Estimated by a model fitted to DFT

| Crystal | Method | Remark | Work of separation [J/m²] |
|---|---|---|---|
| interface between Ti(0001) and NaF(110) (rock salt structure) | ML-r²SCAN+rVV10 | this method failed a lab check: a work of adhesion's change between two substrates | 1.4 |
| Pd(001) on NiSi2(111) (fluorite structure) | ML-r²SCAN+rVV10 | this method has passed no lab check, and failed one on pairs that react | 4.2 |
| Ni3Sn4(20-1)/ScVO4(100) stack | ML-r²SCAN+rVV10 | this method failed a lab check: work of separation | 0.5 |
| NbGe2(0001)/SrMg2As2(0001) stack | ML-r²SCAN+rVV10 | this method failed a lab check: work of separation | 1.2 |
| TiSi2(010) (Fddd)/Zr3O(0001) stack | ML-r²SCAN+rVV10 | - | 3.7 |
| Pnma PtSi(011) on P63/mmc Zr3Al3C5(0001) | ML-r²SCAN+rVV10 | - | 2.8 |
| F-43m BAs(111)B on Fm-3m Na2O(111) | ML-r²SCAN+rVV10 | - | 1.6 |
| Pd4Se(100)/AlInP2(100) [zincblende (110)] stack | ML-r²SCAN+rVV10 | this method failed a lab check: work of separation | 2.8 |
| Zr(0001)/TiAl3(101) stack | ML-r²SCAN+rVV10 | - | 3.3 |
| CaMg2N2(0001)/Sc2O2S(0001) stack | ML-r²SCAN+rVV10 | - | 1.7 |
| Pb(111)/Rh2S3(100) stack | ML-r²SCAN+rVV10 | this method failed a lab check: work of separation | 1.3 |
| ScAlN2(100) [wurtzite (11-20)]/PbSb2O6(10-11) stack | ML-r²SCAN+rVV10 | - | 1.8 |